Values estimated by a neural network (not simulated directly):

Crystal  Symmetry  Case  Theory  Diffusion energy barrier [eV]
Ra2TlAlO5  P63/mmc  Ra migration by the interstitial mechanism, charge: 2, path: the easiest  ML-HSE06 on a learned potential's paths  0.49
MoSrO₄  I4₁/a, tetragonal  Sr vacancy (v_Sr) diffusion, ion charge: 2, path: the easiest  ML-r2SCAN on a learned potential's paths  1.91
SnZnLi₂S₄  I4̄, tetragonal  interstitial S (Sᵢ) diffusion, path: the easiest  ML-HSE06 on a learned potential's paths  0.71
Mn₂S₃O₁₂  R3̄, rhombohedral  S vacancy (v_S) diffusion, ion charge: 2, path: the easiest  ML-r2SCAN+U on a learned potential's paths  2.00
FeP  F-43m  Fe migration by the interstitial mechanism, charge: 3, path: the easiest  ML-r2SCAN+rVV10 on a learned potential's paths  1.01
Cu₁₀Te₄W₃Br₄O₂₂  C2, monoclinic  O vacancy (v_O) diffusion, ion charge: 2, path: the easiest  ML-r2SCAN on a learned potential's paths  0.76
VSbO5  P21/c  Sb migration by the vacancy mechanism, charge: 2, path: the easiest  ML-r2SCAN on a learned potential's paths  2.33
C₂O₇S  P2₁, monoclinic  S vacancy (v_S) diffusion, ion charge: 1, path: the easiest  ML-r2SCAN+rVV10 on a learned potential's paths  1.55